Compound, Space group, System, Method, Remark, Result
stack with a mixed oxide of promethium (75%) and zirconium (25%) between amorphous SiO₂ and amorphous HfO₂, -, -, ML-r2SCAN, a learned potential made the glass; this method failed a lab check; the HfO2 is largely crystalline, ΔVt -0.44 V
Ba8Mn8As7PF8, Cmce, -, ML-r2SCAN and HSE06, -, static dielectric constant ε0 15
Td-MoTe₂ contact to WSi₂N₄ monolayer, -, -, ML-r2SCAN+rVV10, -, unrelaxed work of separation W_sep 0.3 J/m^2
La2FeO4, P42/ncm, -, ML-r2SCAN, -, static dielectric constant ε0 29
amorphous Sb22Si26S52, -, -, ML-r2SCAN, a learned potential made the glass, zero-frequency dielectric constant 9
interface of AgTaO₃ with LaGaO₃ grown on BaHf₀.₂₅Sn₀.₇₅O₃(001), -, -, an ML model of a dielectric-dependent hybrid with spin–orbit coupling, this method failed a lab check, valence band offset (AgTaO₃ relative to LaGaO₃) 0.5 eV
lead in rhodium at 400 K, -, -, ML-r2SCAN, -, Gibbs energy of GB segregation -0.9 eV
amorphous B63Ta25Ti12 oxide, -, -, ML-r2SCAN+rVV10, a learned potential made the glass, ΔEf -2.7 eV/atom
WB (tungsten monoboride), "P6₃/mmc, hexagonal", "Va_W⁰ center, W-rich", ML-r2SCAN, -, energy of formation 0.8 eV
wurtz-stannite Cu₂MgSiSe₄, -, P_Si center, ML-HSE06, further charges may be stable, E(+/0) - E_VBM 1.1 eV
AgCuSnF₆, "P3̄1c, trigonal", -, ML-r2SCAN, -, ħω_p 0.5 eV
Ni₂TeSe₅, "P2₁, monoclinic", -, ML-r2SCAN, -, modulus of elasticity in shear 19 GPa
HfTi₂S₆, "Pbcn, orthorhombic", -, ML-r2SCAN+rVV10, -, enthalpy of formation -1.6 eV/atom
Sr2Ca4Si3O12, Ibca, -, ML-r2SCANh, without LO-TO splitting, highest phonon wavenumber at q = 0 (without LO–TO splitting) 1015 cm⁻¹
a-KSe (atomic ratio K:Se = 50:50), -, -, ML-r2SCAN+rVV10, a learned potential made the glass, ρ 4.1 g/cm3
"Co–Fe–B metallic glass (55 at.% Co, 30 at.% Fe and 15 at.% B)", -, -, ML-r2SCAN, a learned potential made the glass, ΔEf 0.0 eV/atom
Sn, I41/amd, dilute Co solute, ML-r2SCAN, -, solution enthalpy referenced to the pure solute element 1.3 eV
Mo₇Te₂S₁₂, "Cm, monoclinic", -, ML-HSE06, -, estimated electronic band gap 1.1 eV
Fm-3m Cu(111) on P63/mmc CuAlO2(11-20), -, -, ML-r2SCAN+rVV10, this method failed a lab check, work of separation 1.3 J/m^2
C20H24N2O14K2, P-1, "(010) surface, from the bulk band edges", ML-r2SCAN+rVV10, -, valence band maximum below the vacuum level 5.8 eV
interface of β-In₀.₂₅Al₀.₇₅GaO₃ with β-Al₁.₂₅In₀.₂₅Ga₀.₅O₃ grown on β-Al₀.₅Ga₁.₅O₃(001), -, -, an ML model of a dielectric-dependent hybrid with spin–orbit coupling, this method failed a lab check, valence band offset (β-Al₀.₇₅In₀.₂₅GaO₃ relative to β-Al₁.₂₅In₀.₂₅Ga₀.₅O₃) 0.2 eV
Ni2TiSn, Fm-3m, -, ML-PBEsol, -, estimated electronic band gap 0.0 eV
Y₂Mg₃Cu₂, "C2/m, monoclinic", -, ML-r2SCAN, -, enthalpy of formation -0.2 eV/atom
"ScIr₂/Si (111), with segregated In", -, -, ML-r2SCAN, -, interface energy -0.2 J/m^2